Values estimated by a neural network (not first-principles results).

With ML-r2SCAN+rVV10, we obtain for Tl2ZnPo in R3m, rhombohedral a volume-normalized absorption cross section of a small nanosphere in water (400–700 nm) of 11.0 μm²/μm³.

With ML-DFT (r2SCAN), we obtain for PtPd2Pa2Ca9Ba in P3, trigonal a volume-normalized absorption cross section of a small nanosphere in water (400–700 nm) of 38.1 μm²/μm³.

Calculations on Zr3Si13 in Amm2 with ML-DFT (r2SCAN) yield a volume-normalized absorption cross section of a small nanosphere in water (400–700 nm) of 9.1 μm²/μm³.

With ML-DFT (r2SCAN), we obtain for Ca2Pt3 in Cmce a volume-normalized absorption cross section of a small nanosphere in water (400–700 nm) of 15.8 μm²/μm³.

Calculations on Sn2O in P42/mnm, tetragonal with ML-DFT (r2SCAN) yield a volume-normalized absorption cross section of a small nanosphere in water (400–700 nm) of 14.0 μm²/μm³.

Calculations on GaZn2Sr4Ge5 in P-6m2, hexagonal with ML-DFT (r2SCAN) yield a volume-normalized absorption cross section of a small nanosphere in water (400–700 nm) of 14.7 μm²/μm³.

With ML-DFT (r2SCAN), we obtain for TbNiSb2 in P4/nmm a volume-normalized absorption cross section of a small nanosphere in water (400–700 nm) of 18.8 μm²/μm³.

With ML-DFT (r2SCAN), we obtain for TiTaSi in Pnma a volume-normalized absorption cross section of a small nanosphere in water (400–700 nm) of 13.2 μm²/μm³.

Calculations on Pd5Te3 in Pmmn with ML-DFT (r2SCAN) yield a volume-normalized absorption cross section of a small nanosphere in water (400–700 nm) of 23.7 μm²/μm³.

With ML-DFT (r2SCAN), we obtain for Bi2Pb2Ca in Cmcm, orthorhombic a volume-normalized absorption cross section of a small nanosphere in water (400–700 nm) of 12.3 μm²/μm³.

Calculations on Cr5S4 in I4/m with ML-DFT (r2SCAN) yield a volume-normalized absorption cross section of a small nanosphere in water (400–700 nm) of 16.5 μm²/μm³.

With ML-DFT (r2SCAN), we obtain for Ru4TmB4 in P42/nmc, tetragonal a volume-normalized absorption cross section of a small nanosphere in water (400–700 nm) of 11.1 μm²/μm³.

With ML-DFT (r2SCAN), we obtain for RhY2Ca in Pc, monoclinic a volume-normalized absorption cross section of a small nanosphere in water (400–700 nm) of 24.3 μm²/μm³.

With ML-r2SCAN+rVV10, we obtain for Nb4ScTe8 in P63/mmc, hexagonal a volume-normalized absorption cross section of a small nanosphere in water (400–700 nm) of 9.9 μm²/μm³.

Calculations on Ti4MnNi3Pd6 in P-3m1 with ML-DFT (r2SCAN) yield a volume-normalized absorption cross section of a small nanosphere in water (400–700 nm) of 9.7 μm²/μm³.

Calculations on CuMoCrW in Pmmm, orthorhombic with ML-DFT (r2SCAN) yield a volume-normalized absorption cross section of a small nanosphere in water (400–700 nm) of 9.4 μm²/μm³.

With ML-DFT (r2SCAN), we obtain for Y16CrAsRh16 in C2/c, monoclinic a volume-normalized absorption cross section of a small nanosphere in water (400–700 nm) of 19.4 μm²/μm³.

With ML-DFT (r2SCAN), we obtain for ScZr4B6 in Cm a volume-normalized absorption cross section of a small nanosphere in water (400–700 nm) of 14.2 μm²/μm³.

Calculations on Y2Si3TeAs3Ir6 in C2/m with ML-DFT (r2SCAN) yield a volume-normalized absorption cross section of a small nanosphere in water (400–700 nm) of 10.5 μm²/μm³.

With ML-DFT (r2SCAN), we obtain for Sr3Zn7Ge4Pd7 in P1 a volume-normalized absorption cross section of a small nanosphere in water (400–700 nm) of 22.2 μm²/μm³.

With ML-DFT (r2SCAN), we obtain for CuPdRhPt in Pmmm, orthorhombic a volume-normalized absorption cross section of a small nanosphere in water (400–700 nm) of 12.2 μm²/μm³.

Calculations on Ta16Sc3Zr2N3 in P-4m2, tetragonal with ML-DFT (r2SCAN) yield a volume-normalized absorption cross section of a small nanosphere in water (400–700 nm) of 14.6 μm²/μm³.

With ML-DFT (r2SCAN), we obtain for TaGePtAu in P4mm, tetragonal a volume-normalized absorption cross section of a small nanosphere in water (400–700 nm) of 12.3 μm²/μm³.

Calculations on Ni10Cu7CrZn14 in P-31m, trigonal with ML-DFT (r2SCAN) yield a volume-normalized absorption cross section of a small nanosphere in water (400–700 nm) of 20.5 μm²/μm³.

Calculations on GaCu2Zn9 in P4/mmm, tetragonal with ML-DFT (r2SCAN) yield a volume-normalized absorption cross section of a small nanosphere in water (400–700 nm) of 8.20 μm²/μm³.

With ML-DFT (r2SCAN), we obtain for Si2TiPd4P4 in Pm, monoclinic a volume-normalized absorption cross section of a small nanosphere in water (400–700 nm) of 11.1 μm²/μm³.

With ML-DFT (r2SCAN), we obtain for Al4PdIrY2 in Amm2, orthorhombic a volume-normalized absorption cross section of a small nanosphere in water (400–700 nm) of 19.0 μm²/μm³.

With ML-DFT (r2SCAN), we obtain for AlPd3Ba2Si4 in P-4m2, tetragonal a volume-normalized absorption cross section of a small nanosphere in water (400–700 nm) of 23.8 μm²/μm³.

With ML-DFT (r2SCAN), we obtain for HfSc4Fe3Rh3W in Pmmm a volume-normalized absorption cross section of a small nanosphere in water (400–700 nm) of 14.2 μm²/μm³.

With ML-DFT (r2SCAN), we obtain for Tm2AsS in R-3m, rhombohedral a volume-normalized absorption cross section of a small nanosphere in water (400–700 nm) of 10.6 μm²/μm³.

With ML-DFT (r2SCAN), we obtain for Pd2Rh3La2B4 in Fmmm, orthorhombic a volume-normalized absorption cross section of a small nanosphere in water (400–700 nm) of 16.1 μm²/μm³.

Calculations on Hf5PtCu4 in P4/mmm with ML-DFT (r2SCAN) yield a volume-normalized absorption cross section of a small nanosphere in water (400–700 nm) of 22.4 μm²/μm³.